RaTm2O4 (Cmcm) was studied in ML-r²SCAN (remark: 4f levels left out), where its estimated band-gap energy equals 3.31 eV.